{"compound": "interface of indium arsenide with Zn0.75Mg0.25Se0.1875Te0.8125, (001) orientation, at the in-plane lattice constant of CdS0.8125Te0.1875", "method": "ML-HSE06 + spin-orbit coupling", "remark": "this method failed a lab check", "hole barrier from the first layer into the second [eV]": 0.3}
{"compound": "interface of In0.4375Ga0.5625As0.4375Sb0.5625 with AlSb0.4375As0.5625, (001) orientation, at the in-plane lattice constant of InP", "method": "ML-HSE06 + spin-orbit coupling", "remark": "this method failed a lab check", "hole barrier from the first layer into the second [eV]": 0.7}